{"formula": "melt-quenched amorphous Ta₁₅.₅Al₁₄.₅Ga₃.₇O₆₆.₂", "xc": "ML-hybrid DFT (HSE06)", "remark": "a learned potential made the glass", "estimated band gap Eg including band-tail states [eV]": 4.88}
{"formula": "melt-quenched amorphous gallium-silicon-selenium-sulfur (31 at.% Ga, 9 at.% Si, 35 at.% Se and 25 at.% S)", "xc": "ML-hybrid DFT (HSE06)", "remark": "a learned potential made the glass", "estimated Eg (without band tails) [eV]": 2.78}
{"formula": "amorphous Si96Sr4 oxide", "xc": "ML-hybrid DFT (HSE06)", "remark": "a learned potential made the glass", "estimated band gap Eg including band-tail states [eV]": 5.88}
{"formula": "melt-quenched amorphous arsenic-antimony-tellurium-selenium-sulfur (27 at.% As, 11 at.% Sb, 14 at.% Te, 4 at.% Se and 44 at.% S)", "xc": "ML-hybrid DFT (HSE06)", "remark": "a learned potential made the glass", "estimated Eg (without band tails) [eV]": 2.02}
{"formula": "melt-quenched amorphous Si₂₅.₄Al₁₀.₆Sc₁.₉O₄₇.₂N₁₄.₉", "xc": "ML-hybrid DFT (HSE06)", "remark": "a learned potential made the glass", "estimated band gap Eg including band-tail states [eV]": 4.51}
{"formula": "amorphous Si64Mg36 oxide", "xc": "ML-DFT (r2SCAN)", "remark": "a learned potential made the glass", "estimated band gap Eg including band-tail states [eV]": 4.35}
{"formula": "melt-quenched amorphous aluminum-germanium-tellurium-selenium (10 at.% Al, 27 at.% Ge, 35 at.% Te and 28 at.% Se)", "xc": "ML-hybrid DFT (HSE06)", "remark": "a learned potential made the glass", "estimated Eg (without band tails) [eV]": 1.62}
{"formula": "melt-quenched amorphous silicon-selenium (32 at.% Si and 68 at.% Se)", "xc": "ML-hybrid DFT (HSE06)", "remark": "a learned potential made the glass", "estimated Eg (without band tails) [eV]": 3.01}
{"formula": "melt-quenched amorphous Y₁₆.₈Al₁₄.₈La₈.₄O₆₀", "xc": "ML-DFT (r2SCAN)", "remark": "a learned potential made the glass", "estimated band gap Eg including band-tail states [eV]": 4.11}
{"formula": "melt-quenched amorphous germanium-arsenic-selenium (37 at.% Ge, 22 at.% As and 41 at.% Se)", "xc": "ML-r2SCAN+D3", "remark": "a learned potential made the glass", "estimated Eg (without band tails) [eV]": 1.41}
{"formula": "melt-quenched amorphous gallium-germanium-selenium (31 at.% Ga, 21 at.% Ge and 48 at.% Se)", "xc": "ML-hybrid DFT (HSE06)", "remark": "a learned potential made the glass", "estimated Eg (without band tails) [eV]": 2.11}
{"formula": "amorphous Si66Sc25Ti9 oxynitride with 32% N", "xc": "ML-hybrid DFT (HSE06)", "remark": "a learned potential made the glass", "estimated band gap Eg including band-tail states [eV]": 3.50}